Ac2BiPO6 (C2/m), (20-1) surface, from the bulk band edges; ML-DFT-r2SCAN; ionization energy: 4.20 eV
CuP2 (P43212), Cu vacancy, in the growth that favours it most; ML-r²SCAN with HSE06 band edges (remark: further charges may be stable); formation energy with Fermi level in mid gap: 0.46 eV